According to ML-DFT-r2SCAN, ScCo on a β-Ga<sub>2</sub>O<sub>3</sub> (100) substrate has an interfacial energy of -3.31 J/m². According to ML-DFT-r2SCAN, MnSi on a β-Ga<sub>2</sub>O<sub>3</sub> (-201) substrate has an interfacial energy of 1.26 J/m². At the ML-DFT-r2SCAN level, Ni<sub>2</sub>Ge on an AlN (000-1) substrate shows an interfacial energy of 2.18 J/m². According to ML-DFT-r2SCAN, Ru<sub>2</sub>Si on a GaSb (100) substrate has an interfacial energy of 0.97 J/m². According to ML-DFT-r2SCAN, ZrOs on a β-Ga<sub>2</sub>O<sub>3</sub> (001) substrate has an interfacial energy of -1.22 J/m². At the ML-DFT-r2SCAN level, NiP3 on Ge(001) shows an interfacial energy of 0.76 J/m². At the ML-DFT-r2SCAN level, MgAg on an AlAs (001) substrate shows an interfacial energy of 0.60 J/m². At the ML-DFT-r2SCAN level, PtPb<sub>4</sub> on an O-terminated diamond (100) substrate shows an interfacial energy of -1.61 J/m². According to ML-DFT-r2SCAN, Cu2Sb on GaP(001) has an interfacial energy of 0.75 J/m². According to ML-DFT-r2SCAN, Ti<sub>3</sub>AlC<sub>2</sub> on a diamond (110) substrate has an interfacial energy of 0.96 J/m². At the ML-DFT-r2SCAN level, ErPt<sub>3</sub> on a 6H-SiC (000-1) substrate shows an interfacial energy of 1.02 J/m². At the ML-DFT-r2SCAN level, Pt<sub>2</sub>Ge on a 4H-SiC (000-1) substrate shows an interfacial energy of 0.57 J/m². At the ML-DFT-r2SCAN level, Ti5Si3 on β-Ga2O3(100) shows an interfacial energy of -1.64 J/m². According to ML-DFT-r2SCAN, LaSn<sub>3</sub> on a CdS (0001) substrate has an interfacial energy of -0.84 J/m². At the ML-DFT-r2SCAN level, La4Sb3 on CdS(10-10) shows an interfacial energy of -1.53 J/m². According to ML-DFT-r2SCAN, MoN on a Ga<sub>2</sub>AsP (001) substrate has an interfacial energy of -2.16 J/m². At the ML-DFT-r2SCAN level, NiGa on a ZnO (0001) substrate shows an interfacial energy of 1.14 J/m². At the ML-DFT-r2SCAN level, MnSi on a diamond (111) substrate shows an interfacial energy of 3.94 J/m². According to ML-DFT-r2SCAN, TiNi<sub>3</sub> on a Ge (100) substrate has an interfacial energy of 1.04 J/m². According to ML-DFT-r2SCAN, Zr<sub>2</sub>Ni on a ZnTe (001) substrate has an interfacial energy of 0.08 J/m². At the ML-DFT-r2SCAN level, V<sub>3</sub>Si on an InAlP<sub>2</sub> (110) substrate shows an interfacial energy of 0.70 J/m². At the ML-DFT-r2SCAN level, TiOs on a Si (110) substrate, with interfacial Pd shows an interfacial energy of 0.67 J/m². At the ML-DFT-r2SCAN level, ScZn on Si(111), with segregated Hf shows an interfacial energy of -0.15 J/m². At the ML-DFT-r2SCAN level, Nb<sub>3</sub>Sb on a Ga<sub>2</sub>AsP (001) substrate shows an interfacial energy of 0.63 J/m².